At the ML-DFT-r2SCAN level, ordered Cu2In0.5Al0.5 [Immm] shows an unscreened plasma frequency of 6.99 eV.
At the ML-DFT-r2SCAN level, ZrIr12Mg3 [P4/mmm] shows an unscreened plasma frequency of 4.58 eV.